Within ML-r²SCAN+rVV10, Fr3KCl4 (space group Cmmm) is found to have a density of 4.2 g/cm³.